Output of a DFT surrogate for materials that may not exist (not simulated directly)

ordered BaAuAs$_{0.5}$P$_{0.5}$(20$\bar{2}$1) slab (P$\bar{6}$m2, No. 187) by ML-r2SCAN => work function φ 2.92 eV
amorphous Si57Al22Li21 oxide by ML-r2SCAN with HSE06's shift (remark: a learned potential made the glass; this method failed a lab check) => predicted Tauc band gap 6.73 eV
Ti(10$\bar{1}$1) on CrGaN$_2$(010) (Pmc2$_1$) [wurtzite (10-10)] by ML-r2SCAN+rVV10 with HSE06 band edges (remark: this method failed a lab check) => electron injection barrier 0.93 eV
Sr4Nb6Bi2Pt9 (P-4m2) by ML-r2SCAN => free-carrier plasma frequency 2.51 eV
NiZnSb(001) slab (P4/nmm, No. 129) by ML-RPBE => RPBE-calculated adsorption energy E$_{ads}$ for CH$_3$ 1.06 eV
CaZrZn(112) slab (I4/mmm, No. 139) by ML-r2SCAN => work function φ 3.21 eV
ZrGa on AlGaN2(0001) by ML-r2SCAN => interfacial energy per unit area (γ$_{int}$) 0.75 J/m2
Sr$_2$ZnP$_2$(130) slab (Cmc2$_1$, No. 36) by ML-r2SCAN => surface energy σ 0.68 J/m2
Ca-terminated CaZrO$_3$(010) (orthorhombic perovskite type) with a TiN(001) overlayer by ML-r2SCAN+rVV10 with HSE06 band edges => electron injection barrier 0.92 eV
TiO$_2$(100) (P4$_2$/mnm)/TaO$_2$(100) (I4$_1$/a) interface by ML-r2SCAN+rVV10 (remark: this method failed a lab check) => W$_{sep}$ 1.55 J/m2
Ti$_{18}$GaCu$_3$Ir$_2$(010) slab (Imm2, No. 44) by ML-r2SCAN => DFT-r2SCAN adsorption energy of atomic hydrogen -1.26 eV
glassy Ge$_{43}$As$_5$Te$_{23}$Se$_{29}$ (at.%) by ML-r2SCAN with HSE06's shift (remark: a learned potential made the glass; this method failed a lab check) => predicted Tauc band gap 0.64 eV
BaSn0.5Ge0.5O3/BaZr0.75Hf0.25O3 on BiLuO3(001) by an ML model of a dielectric-dependent hybrid+SOC (remark: this method failed a lab check) => conduction band offset ΔE$_c$ (positive if lower in BaSn$_{0.5}$Ge$_{0.5}$O$_3$) 3.26 eV
Rh(100)/ML PtTe$_2$ by ML-r2SCAN+rVV10 with HSE06 band edges (remark: this method failed a lab check) => electron injection barrier 1.02 eV
RePb electrode on a-Al$_2$O$_3$ by ML-r2SCAN (remark: a learned potential made the glass; this method failed a lab check) => EWF 4.16 eV
Co$_3$Fe$_4$Sb$_6$O$_{24}$ (P$\bar{1}$, No. 2) by ML-r2SCAN+U (remark: without LO-TO splitting) => ω$_{max}$(Γ) 760 cm-1
Sr$_{23}$Zr$_4$SnO$_{32}$ (C2/c, No. 15) by ML-r2SCAN => predicted VBM–CBM gap 2.77 eV
Ba$_2$NiAs$_3$ (Fmmm, No. 69) by ML-r2SCAN+rVV10 => predicted VBM–CBM gap 0.00 eV
Ba$_2$Pd$_5$Al$_3$(121) slab (Ibam, No. 72) by ML-r2SCAN => work function φ 3.15 eV
ordered Cs$_{1.5}$Na$_{1.5}$As (P6$_3$/mmc, No. 194) by ML-r2SCAN+rVV10 (remark: without LO-TO splitting) => ω$_{max}$(Γ) 196 cm-1
In2TeS4 (I4/m) by ML-r2SCAN+rVV10 (remark: without LO-TO splitting) => ω$_{max}$(Γ) 355 cm-1
glassy Hf$_{0.88}$Pb$_{0.07}$Zr$_{0.05}$O$_{0.83}$N$_{0.73}$ by ML-r2SCAN (remark: a learned potential made the glass) => zero-frequency dielectric constant 25.4
RbTlCu$_2$Cl$_4$(110) slab (I222, No. 23) by ML-r2SCAN+rVV10 => surface energy σ 0.23 J/m2
Pnma NaMgF3(010) on Fm-3m Cu(111), fit 3 by ML-r2SCAN+rVV10 (remark: this method failed a lab check) => W$_{sep}$ 0.78 J/m2
CuAsS (Pnma, No. 62), neutral $\mathrm{Va_{Cu}}$ defect, copper-rich environment by ML-r2SCAN => formation energy 0.39 eV
Mn$_7$W$_2$N$_9$(20$\bar{1}$) slab (C2, No. 5) by ML-RPBE => RPBE ΔE$_{ads}$(*H) -0.42 eV
In0.125Ga0.875As0.625P0.375/In0.125Al0.875As on Al0.9375Ga0.0625As(001) by ML-HSE06+SOC (remark: this method failed a lab check) => valence band offset ΔE$_v$ (positive if lower in In$_{0.125}$Al$_{0.875}$As) 0.32 eV
SrZr$_x$Sn$_{1-x}$O$_3$ (x = 0.25)/SrSnO$_3$ heterojunction grown on PbZr$_{0.25}$Sn$_{0.75}$O$_3$(001) by an ML model of a dielectric-dependent hybrid+SOC (remark: this method failed a lab check) => valence band offset ΔE$_v$ (positive if lower in SrSnO$_3$) 0.03 eV
ZnScTlO4 (Pnma) by ML-HSE06 (remark: without LO-TO splitting) => ω$_{max}$(Γ) 653 cm-1
Cd$_3$Ge$_2$Si$_2$Te (Cm, No. 8), neutral $\mathrm{Va_{Te}}$ defect, tellurium-rich environment by ML-r2SCAN+rVV10 => formation energy 2.03 eV
TaB$_2$(0001)/PbTe(100) interface by ML-r2SCAN+rVV10 (remark: this method failed a lab check) => W$_{sep}$ 2.36 J/m2
TiV$_2$Be$_{16}$C$_{10}$ (P1, No. 1) by ML-r2SCAN => predicted VBM–CBM gap 0.03 eV